## AsPdZr (P4/mmm), neutral point defect Vac_{Zr}, Zr-rich growth conditions
ML-DFT (r2SCAN) results
energy of formation: 1.35 eV